Approximate values: calculated results with some random noise added.

We consider Pnma GdGaO3(100) on F-43m ZnTe(110) (remark: 4f levels left out), for which the approximate r2SCAN+rVV10 with HSE06 band edges valence-band edge of GdGaO3 above that of ZnTe is about -3.26 eV.
The approximate r²SCAN number for the binding energy of the complex (positive if bound) for Ca_Zr^{-2} + Sr_Zr^{0} ⇌ (Ca_Zr–Sr_Zr)^{-2} of a Ca–Sr defect pair (Ca_Zr–Sr_Zr) in monoclinic ZrO2 (P2_1/c) (remark: the host may rearrange around Ca_Zr–Sr_Zr(-2); the host may rearrange around Sr_Zr(0)) is 0.60 eV.
For reference, the approximate r²SCAN interface segregation energy E_seg with respect to bulk Ge for Te_Ge or Te_Si at the Si0.5Ge0.5/Ge(001) heterointerface (0.78×10¹⁴ atoms/cm²) (remark: the alloy is an ordered stand-in) is -0.19 eV.
The value we adopt for the approximate HSE06 transition level ε(0/-1) measured down from the CBM of an O–vacancy defect pair (O_N–V_Ga) in GaN is about 1.4 eV.
In approximate r2SCAN+rVV10 with HSE06 band edges, the Schottky barrier Φn associated with hexagonal Zr(0001) on hexagonal CaP(10-10) (remark: this method failed a lab check: a barrier's change between two metals on one substrate) is about -0.15 eV.
In the case of Si on Hf's site next to a vacancy of Hf in monoclinic HfO2 (P21/c) (remark: the host may rearrange around Si_Hf–v_Hf(0); Si_Hf–v_Hf can rearrange into a lower defect; the host may rearrange around v_Hf(0)), the binding energy of the complex (positive if bound) for neutral pair from neutral constituents from approximate HSE06 is 1.49 eV.
System: an Y–H defect pair (Y_Zr–H_i) in zircon (ZrSiO4); functional: approximate r²SCAN; metastable transition level ε(-1/-2) measured from the VBM: about 3.47 eV.
For substitutional P on Ge or Si sites at the Ge/Si(110) interface (1.59×10¹⁴ atoms/cm²), the approximate r²SCAN interface segregation energy E_seg with respect to bulk Ge is about -0.02 eV.
Our approximate HSE06 estimate of the metastable transition level ε(+1/0) measured down from the CBM for a F substitutional on O (F_O) in C-type Y2O3 is 0.75 eV.
Within approximate r²SCAN, the segregation energy at the most favourable site for calcium in platinum at 850 K comes to about -1.49 eV.
For the conduction-band edge of GaAs above that of Al0.5Ga0.5As0.8125Sb0.1875 for Al0.5Ga0.5As0.8125Sb0.1875/GaAs on GaAs(001), the approximate HSE06+SOC value is -0.57 eV.
Within approximate r2SCAN+rVV10, the separation work for the orthorhombic CrB(010)/body-centered cubic Mo(100) interface comes to 5.6 J m-2.
